Rough figures, taken from calculations and perturbed at random

Formula	Space group	Case	Theory	Remark	Result
2H-AlN	-	(V_Al + S_N) complex	approximate HSE	S_N–v_Al can rearrange into a lower defect; v_Al can rearrange into a lower defect	binding energy of the complex (S_N• + V_Al′ -> (S_N-V_Al)×, positive = bound) 2.79 eV
α-quartz SiO2	P3221	Sn on Si's site next to interstitial Li	approximate HSE	-	binding energy of the complex (neutral defects, positive = bound) 2.2 eV
monoclinic ZrO2	P21/c	N on O's site next to a vacancy of O	approximate HSE	-	binding energy of the complex (neutral defects, positive = bound) 2.58 eV
rhombohedral LaAlO3	-	(V_La + Ca_La) complex	approximate HSE	Ca_La–v_La(-4) may not be converged	binding energy of the complex (Fermi level at the conduction band minimum, positive = bound) 0.01 eV
cubic Y2O3	Ia-3, No. 206	(Si_Y + F_O) complex	approximate HSE	-	binding energy of the complex (F_O× + Si_Y′ -> (F_O-Si_Y)′, positive = bound) 0.97 eV
α-Al2O3	-	(V_Al + Si_Al) complex	approximate HSE	Si_Al–v_Al can rearrange into a lower defect; v_Al can rearrange into a lower defect	binding energy of the complex (neutral defects, positive = bound) 6.87 eV
α-BeO	-	(V_O + Li_Be) complex	approximate HSE	-	binding energy of the complex (Li_Be′ + V_O•• -> (Li_Be-V_O)•, positive = bound) 1.83 eV
2H-MoS2	P63/mmc	Ti on Mo's site next to interstitial H	approximate HSE	-	binding energy of the complex (neutral defects, positive = bound) 1.39 eV
monoclinic HfO2	P2_1/c, No. 14	(Si_Hf + Mg_Hf) complex	approximate HSE	the host may rearrange around Mg_Hf–Si_Hf(0)	binding energy of the complex (neutral defects, positive = bound) 1.18 eV
zinc-blende GaAs	F-43m	S on As's site next to S on As's site	approximate HSE	the host may rearrange around S_As–S_As(0)	binding energy of the complex (neutral defects, positive = bound) 0.58 eV
2H-WS2	-	(V_S + C_S) complex	approximate HSE	-	binding energy of the complex (C_S′ + V_S× -> (C_S-V_S)′, positive = bound) 0.81 eV
rutile GeO2	-	(V_Ge + Si_Ge) complex	approximate HSE	Si_Ge–v_Ge can rearrange into a lower defect; v_Ge can rearrange into a lower defect	binding energy of the complex (Si_Ge× + V_Ge′′′ -> (Si_Ge-V_Ge)′′′, positive = bound) -0.09 eV